Surrogate-model predictions

With surrogate r²SCAN+rVV10, we obtain for cubic vanadium dihydride (111) on top of cubic indium monotelluride (110) a work of separation of 0.9 J/m². With surrogate r²SCAN+rVV10, we obtain for P63/mcm Y5Ge3(0001) on P-3m1 CaMg2As2(0001) (remark: this method failed a lab check: work of separation) a work of separation of 1.6 J/m². With surrogate r²SCAN+rVV10, we obtain for orthorhombic palladium monogermanide (111) on top of hexagonal yttrium diboride (10-10) a work of separation of 3.1 J/m². Calculations on orthorhombic chromium monoboride (010) on top of orthorhombic tungsten diphosphide (010) with surrogate r²SCAN+rVV10 yield a work of separation of 3.1 J/m². With surrogate r²SCAN+rVV10, we obtain for P6/mmm ZrB2(10-11) on Fm-3m ZrC(100) a work of separation of 2.7 J/m². With surrogate r²SCAN+rVV10, we obtain for scandium(0001)/SrO-terminated cubic perovskite-type strontium titanate (001) (remark: this method failed a lab check: a work of adhesion's change between two substrates) a work of separation of 1.7 J/m². With surrogate r²SCAN+rVV10, we obtain for I41/amd WB(001) on P63/mmc Mg(10-11) a work of separation of 2.5 J/m². Calculations on cubic potassium(100) on top of cubic cobalt(110) with surrogate r²SCAN+rVV10 yield a work of separation of 1.1 J/m². With surrogate r²SCAN+rVV10, we obtain for Li(110) on ZrO2(001) (baddeleyite structure) (remark: this method failed a lab check: a work of adhesion's change between two substrates) a work of separation of 1.5 J/m². Calculations on orthorhombic calcium titanate (010) on top of orthorhombic bismuth metasilicate (110) with surrogate r²SCAN+rVV10 yield a work of separation of 1.2 J/m². With surrogate r²SCAN+rVV10, we obtain for P63/mmc Be(10-10) on Pnma SrNbO3(100) a work of separation of 2.4 J/m². With surrogate r²SCAN+rVV10, we obtain for cubic Co2MnSi(111) on top of monoclinic Ni3Sn4(20-1) a work of separation of 3.5 J/m².